# ML estimates for real and hypothetical materials

Q: What does ML-r2SCAN with HSE06 band edges give for a silver monovacancy (V(Ag)) in AgCd2GaS4 [I-42m] (remark: further charges may be stable)?
A: The (-/0) CTL above the VBM is 0.20 eV.

Task: estimate the ML-r2SCAN meta-GGA result for MgGe3O7 [P-1] (remark: without LO-TO splitting).
Answer: top zone-centre optical mode 860 1/cm

Task: estimate the ML-r2SCAN meta-GGA result for Ca3Co2Au3 [P2/m].
Answer: enthalpy of formation -0.45 eV atom⁻¹

Task: estimate the ML-r2SCAN meta-GGA result for Zr8Hg3OsS12 [P1].
Answer: bulk modulus K 57 GPa

Task: estimate the ML-r2SCAN+rVV10 result for Al3Ba2US6 [P1].
Answer: average electron effective mass 0.93 m₀

Q: What does ML-r2SCAN+rVV10 give for Ba2BiSb2 [P4/mbm]?
A: The Drude plasma frequency is 2.81 eV.

Q: What does ML-r2SCAN meta-GGA give for a Zr3Nb gate on amorphous HfO2, with 7 interfacial O atoms per nm² (remark: a learned potential made the glass; this method failed a lab check)?
A: The Φ_m,eff is 3.52 eV.

Q: What does ML-r2SCAN+rVV10 give for ZrC(100)/monolayer MoSSe (S side down)?
A: The unrelaxed interfacial cleavage energy is 0.64 J/m2.